Please note that all values here are machine-learned estimates of the indicated method's results, not actual calculations or measurements. Some random noise has been added.

ML-predicted r2SCAN puts the bulk-to-interface segregation energy for an extra Li atom between lattice sites at the boundary between Si(111) and a film of Os (hcp) (remark: an idealized interface) at about 0.0 eV.
Evaluating the neutral binding energy (referenced to the two isolated neutral defects, positive if pairing is favoured) for a pair of adjacent defects in monoclinic HfO2 comprising one Nb atom in an interstitial position and W at a site normally held by Hf with ML-predicted HSE06 gives 4.24 eV.
We report the ML-predicted HSE06 binding energy (neutral pair relative to its separate neutral parts, positive if bound) for Ge (Fd-3m) containing one Al atom in place of a host Ge atom and Be substituting for Ge as nearest neighbours as 0.04 eV.
Within ML-predicted HSE06, the defect-pair binding energy for substitutional Ti with Mn at a site normally held by Si as its nearest neighbour in silicon (remark: all defects neutral) comes to about 1.5 eV.
For the neutral-pair binding energy for the nearest-neighbour configuration of the Co_i defect and one Ni atom in an interstitial position in α-Al2O3, the ML-predicted HSE06 value is about 0.5 eV.
The entry for the Sb_Si substitutional defect adjacent to a vacant Si site in SiGe (F-43m) records the ML-predicted HSE06 defect binding energy (pair and separate parts all uncharged, positive means bound) as about 1.7 eV.
System: a complex of the Zn_i defect and one Nb atom in place of a host Ce atom at nearest-neighbour separation in fluorite CeO2; functional: ML-predicted HSE06; defect-pair binding energy (all species neutral, positive for attraction): 1.4 eV.
ML-predicted r2SCAN predicts the segregation energy (energy change on moving the dopant from inside the semiconductor to its most stable interface site) for a substitutional Te atom located at the Si(111)/TaNi2 boundary (remark: an idealized interface) to be -1.8 eV.
For a system consisting of a film of Cd(0001) on B-ended Mo2B(001) (CuAl2 structure) with 1/3 ML of F at the interface (remark: this method has passed no lab check, and failed one on pairs that react), the ML-predicted r2SCAN+rVV10 work of separation is 1.36 J/m².
Within the ML-predicted HSE06 approximation, the pairwise binding energy for a single O vacancy next to one P atom in place of a host O atom in monoclinic ZrO2 (remark: all defects neutral) takes the value 3.2 eV.
Method: ML-predicted HSE06; property: pairing energy (isolated neutral defects minus neutral pair, positive if bound); structure: a single Cr interstitial adjacent to the N_O substitutional defect in wurtzite ZnO; value: 2.9 eV.
With the ML-predicted r2SCAN functional, the interfacial segregation energy for one F atom in an interstitial position in the interfacial region of LaRh3/Ge(001) (remark: an idealized interface) works out to -1.97 eV.
Going by ML-predicted r2SCAN, the segregation energy (minimum dopant energy over interface sites minus its energy within the semiconductor) for Cu at an interstitial site in the interfacial region of Ta2Co (relaxed from COD 1524529)/Si(001) (remark: an idealized interface) should be -1.6 eV.
When the Mg(0001)/W-ended W2B(001) (CuAl2 structure) boundary decorated with 5.4e14 H atoms per square centimetre (remark: not checked against measurements) is treated with ML-predicted r2SCAN, the work of separation (relaxed, with the impurity staying on whichever surface gives the lower energy) is 2.2 J/m².
ML-predicted HSE06 pairing energy (isolated neutral defects minus neutral pair, positive if bound) for substitutional P on the Te site adjacent to the Hf interstitial in zinc-blende CdTe: 2.4 eV.
The ML-predicted r2SCAN+rVV10 functional places the film-substrate work of separation (including relaxation, with the impurity remaining on the surface where it is more stable) for Sn(100) on ZnAl2O4(001) (spinel structure) with 0.36 ML of F between them (remark: this method failed a lab check: a work of adhesion's change between two substrates) at 0.7 J/m².
